Estimates, from a fitted model

For each compound: ML-estimated volume per atom [Å³]; ML-estimated bulk modulus [GPa]
RbFeBP2HO9 12.2 56
Li14Yb6Ta2Mn2O23 10.3 110
Sn3H4Se2O14 11.9 45
Cs5Cr2SeI9Cl6 37 13
C2/c CaTi6H4S2O4 11.1 110
PPbTe3 31 28
Li2SH4C4O4 10.1 21
C2S0.94Se0.06NOF 15.4 8
K2Sn(AgS2)2 26 23
NdTiClO3 15.3 100
YbGaO3 11.2 190
cubic Ho4MnGa12 (Im-3m, #229) 18.4 90
Ag2Bi2Te3Br2 30 32
HfSbPd 18.9 130
CrGdHO5 12.3 72
Cu6H15Ta6S5Ge 10.8 80